Surrogate-model predictions

1. Ge (Fd-3m), 0 state of substitutional Nb on the Ge sublattice diffusing with a Ge vacancy, diamond-cubic: surrogate r2SCAN rate-limiting migration barrier 1.5 eV
2. monoclinic HfO2, Ba-on-Hf substitution immediately neighbouring Sr at a site normally held by Hf: ML-predicted HSE06 binding energy associated with Ba_Hf(-2) + Sr_Hf(-2) → Ba_Hf–Sr_Hf(-4) -0.38 eV
3. C (Fd-3m), zirconium migration by the interstitial mechanism, diamond-cubic, charge +2: ML-estimated HSE06 long-range migration barrier 2.3 eV
4. 4H-SiC, La_C-Li_i complex: surrogate HSE06 binding energy associated with La_C(+3) + Li_i(+1) → La_C–Li_i(+4) -0.27 eV